# Learned estimates of DFT results for materials that may not exist (not calculations)

formula  space group  functional  hole polaron stabilization energy [meV]
orthorhombic AlCdON  Pca2<sub>1</sub>, #29  ML-r²SCAN  150
monoclinic ScYS<sub>3</sub>  P2<sub>1</sub>/m, #11  ML-r²SCAN+rVV10 and r²SCAN  61
ZnCaS2  I4122  ML-r²SCAN+rVV10 and r²SCAN  75
monoclinic Zr<sub>2</sub>Sc<sub>2</sub>O<sub>7</sub>  C2/m, #12  ML-r²SCAN  313
orthorhombic ScBiO<sub>4</sub>  Cmmm, #65  ML-r²SCAN  165
monoclinic TaLi<sub>3</sub>RaBaP<sub>4</sub>  Pm, #6  ML-r²SCAN  39
CaTl2ZnTe3O8  P2  ML-r²SCAN+rVV10 and r²SCAN  157
trigonal Al<sub>2</sub>SeO<sub>6</sub>  P321, #150  ML-r²SCAN  419
monoclinic Bi<sub>2</sub>ZnAu<sub>2</sub>S<sub>5</sub>  Cm, #8  ML-r²SCAN  32
rhombohedral NdTlS<sub>2</sub>  R-3m, #166  ML-r²SCAN+rVV10 and r²SCAN  39
monoclinic Ga<sub>2</sub>ZnTe<sub>2</sub>Se<sub>2</sub>  C2, #5  ML-r²SCAN+rVV10 and r²SCAN  13.9
orthorhombic ZnCdSe<sub>2</sub>  Pna2<sub>1</sub>, #33  ML-r²SCAN  27.6
rhombohedral AlInZn<sub>3</sub>Se<sub>6</sub>  R3, #146  ML-r²SCAN  39
rhombohedral SiGaNbN<sub>4</sub>  R3, #146  ML-r²SCAN  154
orthorhombic AgLaSrTe<sub>3</sub>  Cmcm, #63  ML-r²SCAN+rVV10 and r²SCAN  25.0
Ca2SnO4  Fd-3m  ML-r²SCAN  289
LaAgSn  F-43m  ML-r²SCAN  1.73
AgZn2AlS4  I-42m  ML-r²SCAN  52
rhombohedral Ca<sub>7</sub>Sr<sub>7</sub>Sb<sub>2</sub>TeSe<sub>16</sub>  R-3m, #166  ML-r²SCAN+rVV10 and r²SCAN  67
Na4SeO5  C2/c  ML-r²SCAN  476
PbHfO4  I41md  ML-r²SCAN  195
C2H8N6O2  Pna21  ML-r²SCAN  353
tetragonal InAgGeSe<sub>4</sub>  I-4, #82  ML-r²SCAN+rVV10 and r²SCAN  17.9
monoclinic Ge<sub>2</sub>CSe<sub>2</sub>S<sub>6</sub>  C2/c, #15  ML-r²SCAN+rVV10 and r²SCAN  51
triclinic RhBiSe  P1, #1  ML-r²SCAN  3.6
monoclinic MgEuH<sub>5</sub>  P2<sub>1</sub>/c, #14  ML-r²SCAN  185
hexagonal RhGa<sub>2</sub>InO<sub>6</sub>  P6<sub>3</sub>mc, #186  ML-r²SCAN  268
tetragonal Ba<sub>2</sub>OSe  P4/nmm, #129  ML-r²SCAN+rVV10 and r²SCAN  139
AgHgInSe3  C2221  ML-r²SCAN+rVV10 and r²SCAN  11.9
tetragonal TiAg<sub>2</sub>CdS<sub>4</sub>  I-42m, #121  ML-r²SCAN  32
orthorhombic ScAgBaS<sub>3</sub>  Cmcm, #63  ML-r²SCAN  59
NaIn3Cr2O8(OH)6  R-3m  ML-r²SCAN  221